Formula  Method  Mass density (ρ) [g/cc]
amorphous As37S28Sb35  an ML model of a learned potential  4.7